Estimates for ideal, clean interfaces

compound	functional	remark	work of separation [J/m²]
Pnnm CuSe2(001) on Fm-3m Ni(111)	ML-estimated r²SCAN+rVV10	-	2.66
B-terminated ditantalum boride (001) covered by ruthenium aluminide (110)	ML-estimated r²SCAN+rVV10	this method has passed no lab check, and failed one on pairs that react	4.66
tetragonal cobalt distannide (100) on top of fcc cobalt(111)	ML-estimated r²SCAN+rVV10	-	2.25
hexagonal cobalt(0001) on top of tetragonal Mn2Au(103)	ML-estimated r²SCAN+rVV10	-	3.69
P42/mnm CrO2(100) on Pm-3m RuAl(110)	ML-estimated r²SCAN+rVV10	-	2.96
orthorhombic copper monotelluride (001) on top of tetragonal copper zinc germanium selenide (101)	ML-estimated r²SCAN+rVV10	this method failed a lab check: work of separation	0.23
fcc cobalt(111) on top of bcc vanadium(111)	ML-estimated r²SCAN+rVV10	-	4.74
perovskite calcium stannate (010) on top of cubic magnesium selenide (100)	ML-estimated r²SCAN+rVV10	-	1.62